At the ML-r2SCAN+rVV10 level, YTe3 (2L) (remark: this method failed a lab check) shows a reversible work of separation per unit interface area of 0.380 J m-2. According to ML-r2SCAN+rVV10, Rb3NbSe4 [I-43m] has a predicted VBM–CBM gap of 2.11 eV. At the ML-r2SCAN+rVV10 with HSE06 band edges level, TiAl3(101) [I4/mmm]/MgSb2O6(100) [P4_2/mnm] (remark: this method failed a lab check) shows an n-type Schottky barrier height of -0.35 eV. At the ML-HSE06, on the structure from r2SCAN level, CsCaVO4 [P2_1/m] shows an optical dielectric constant ε∞ calculated with HSE06 of 2.82.